Estimated by a model fitted to DFT

Calculations on a single Be interstitial in the first coordination shell of one Cl atom in an interstitial position in wurtzite GaN with estimated HSE06 yield a binding energy with the Fermi level at the valence band's top of -0.51 eV.

Calculations on a complex of W replacing a Hf atom and an O_i interstitial in polar orthorhombic HfO2 with ML-predicted HSE06 yield a charge-conserving binding energy for W_Hf(0) + O_i(-2) → W_Hf–O_i(-2) of 0.17 eV.

With ML-HSE06, we obtain for Ge occupying one C site with one Cr atom in an interstitial position as its nearest neighbour in 4H-SiC in P63mc a binding energy for Ge_C(0) + Cr_i(+2) → Ge_C–Cr_i(+2) of 0.5 eV.

Calculations on the first-neighbour pair formed by Ti on the In sublattice and the Si-on-In substitution in bixbyite In2O3 with surrogate HSE06 yield a binding energy, neutral complex from neutral partners of -0.03 eV.

With ML-estimated HSE06, we obtain for the Pd_Si-Ni_i pair in diamond cubic Si in Fd-3m a binding energy (positive if they attract) (Fermi level at the valence band's top) of 0.36 eV.